Machine-learning estimates, not calculations

Crystal, Symmetry, System, Functional, Remark, -1/-2 thermodynamic level below the CBM [eV]
monoclinic HfO2, P21/c, vacancy of O next to interstitial Fe, ML-HSE06, shallow levels aren't counted, 0.42